Estimates, from a fitted model

# ML-estimated formation enthalpy [eV/atom]; ML-estimated shear modulus [GPa]; ML-estimated highest Γ-point phonon frequency [cm⁻¹]
Gd3Cu4 intermetallic: -0.23, 21.5, 180
RuPb2 intermetallic: 0.10, 29.4, 160
TiCo0.8Fe0.2: -0.41, 57, 290
Ir2PtF12: -1.51, 14.7, 710
YAuAl3 intermetallic: -0.65, 51, 340
Sc2SeO5: -2.82, 40.8, 870
B2Se3: -0.23, 12.1, 900
neodymium iron phosphide (Nd3Fe2P5): -1.21, 57, 360